Estimated by a model fitted to DFT

1. beta-Ga2O3 (C2/m), Ag–H defect pair (Ag_Ga–H_i): surrogate HSE06 (remark: shallow levels aren't counted) transition level ε(2+/+) measured down from the CBM 3.94 eV
2. theta-Al2O3 (C2/m), Li–Be defect pair (Li_Al–Be_i): ML-HSE06 (remark: shallow levels aren't counted) transition level ε(+/0) measured down from the CBM 5.99 eV
3. bixbyite In2O3 (Ia-3), K–O defect pair (K_In–O_i): ML-HSE06 (remark: shallow levels aren't counted) transition level ε(0/-) measured down from the CBM 1.06 eV
4. zinc-blende Si0.5Ge0.5, Ag–Al defect pair (Ag_Si–Al_Si), chemically ordered alloy: surrogate HSE06 (remark: shallow levels aren't counted) transition level ε(-/2-) measured down from the CBM 0.42 eV